Learned estimates of DFT results for materials that may not exist

Compound & Symmetry & Case & Theory & Remark & Result \\
\hline
Mn3TaV2 & P-3m1, trigonal & (10-11) facet & ML-r2SCAN & - & surface formation energy 2.62 J m⁻² \\
amorphous (La2O3)0.388(SiO2)0.45(Al2O3)0.163 & - & - & ML-r2SCAN & a learned potential made the glass & energy of formation -3.41 eV atom⁻¹ \\
CdP2 & Pna21 & (010) surface, from the bulk band edges & ML-r2SCAN & - & ionisation energy 5.03 eV \\
Cs2UO2(P2O7) & Pmmn & N on O's site & ML-r²SCAN with HSE06 band edges & further charges may be stable & charge-state transition level (+/0) referenced to the VBM 0.37 eV \\
Be3Sr2BaF12 & P21/c, monoclinic & - & ML-HSE06 & - & estimated Eg 9.80 eV \\
L12-ordered CuAu3(110) deposited on high-temperature BaSiO3(001) & - & - & ML-r²SCAN+rVV10 with HSE06 band edges & this method failed a lab check & φBn 2.74 eV \\
Ag & I41/amd & dilute Al solute & ML-r2SCAN & - & dissolution energy from the elemental solute -0.16 eV \\
amorphous Al60Si40 oxynitride with 35% N & - & - & ML-r2SCAN & a learned potential made the glass & static dielectric constant ε0 8.1 \\
amorphous Y40La37Al23 oxide & - & - & ML-r²SCAN+rVV10 & a learned potential made the glass & Young's modulus (Y) 97 GPa \\
S6H12O4·H2O & C2, monoclinic & - & ML-r²SCAN+rVV10 & - & electron band mass 1.84 m0 \\
ScAl2Cu5S8 & I4mm & - & ML-r2SCAN & - & shear modulus of elasticity 26.4 GPa \\
K2CuAs & Cmcm & - & ML-DD-r²SCANH with spin-orbit coupling & - & estimated Eg 2.17 eV \\
ordered Ca0.6Sr0.4O & C2/m, monoclinic & - & ML-r2SCAN & - & electron band mass 0.59 m0 \\
Si0.0625Ge0.9375/GaAs on GaAs(001) & - & - & ML-HSE06 + spin-orbit coupling & this method failed a lab check & barrier height for holes going from the first layer to the second layer 0.53 eV \\
Ca2N in contact with AlGaN2(10-10) & - & - & ML-r2SCAN & - & areal energy density of the interface 0.57 J m⁻² \\
SrMoO4 & P2/c & - & ML-r²SCAN+U & - & electron band mass 3.1 m0 \\
amorphous Zn59In24Sn17 oxide & - & - & ML-r2SCAN & a learned potential made the glass & static dielectric constant ε0 14.5 \\
Rb3LiB4F16 & P21/m, monoclinic & - & ML-r2SCAN & - & shear modulus of elasticity 8.1 GPa \\
amorphous Te89Sr11 oxide & - & - & ML-r2SCAN & a learned potential made the glass & estimated band gap including tail states 2.34 eV \\
BaMo3Se3 & P63/m & - & ML-PBEsol & - & bulk resistivity at room temperature 85 μΩ cm \\
amorphous Zr0.62Y0.38O1.081N0.486 & - & - & ML-r²SCAN+rVV10 & a learned potential made the glass & mass per unit volume 5.35 g cm⁻³ \\
NbNpCsO6 & Imma, orthorhombic & (110) facet & ML-r2SCAN & - & ionisation energy 4.86 eV \\
SnCa2BaO & P4/mmm, tetragonal & - & ML-HSE06 & - & estimated Eg 0.00 eV \\
PtThSi2 & Pnma, orthorhombic & (100) facet & ML-r²SCAN+rVV10 & - & surface formation energy 1.75 J m⁻² \\